compound & symmetry & system & method & result \\
\hline
Mn$_{10}$CrCo$_3$Sb$_2$O$_{24}$ & P2 & - & ML-r2SCAN+U & m$_h$* (DOS) 5 m_e \\
LiAlSiO$_4$ & Pnma & at 300 kelvin & ML-r2SCAN meta-GGA & percentage contribution of four-phonon processes to the scattering of heat-carrying phonons 6 \\
LaSi2 & I41/amd & - & ML-r2SCAN meta-GGA & longitudinal wave speed c$_L$ 5.2 km s⁻¹ \\
LaMgPaCdO$_6$ & P2$_1$ & at 300 kelvin & ML-r2SCAN meta-GGA & lattice heat conductivity 2.5 W/(m K) \\
ScAlZr$_4$ & Immm & - & ML-r2SCAN meta-GGA & dip reflectance 53 % \\
BaAgSi2 & Cmcm & - & ML-r2SCAN meta-GGA & unscreened free-carrier plasma energy ħω_p 3.6 eV \\
Hf2Nb3B6 & Cmmm & - & ML-r2SCAN meta-GGA & minimum plasma energy ħω_p 3.0 eV \\
Mg$_2$SiGa & Amm2 & - & ML-r2SCAN meta-GGA & avg. Im ε$_{inter}$ for λ from 800 to 2500 nm 7 \\
BaIn$_6$Sn$_5$Ru$_4$ & Cmcm & - & ML-r2SCAN meta-GGA & position of the lowest plasmon resonance 13 eV \\
Sc$_8$ReOs$_3$Pt$_4$ & R3m & - & ML-r2SCAN meta-GGA & ρλ product along the least favorable axis 20 ×10⁻¹⁶ Ω m² \\
Ba2Ca2V4O13 & P21 & - & ML-r2SCAN+U & elastic modulus c$_{44}$ 35 GPa \\
LiY2O2N & P-3m1 & - & ML-PBE0 & estimated minimum direct band gap 4.1 eV \\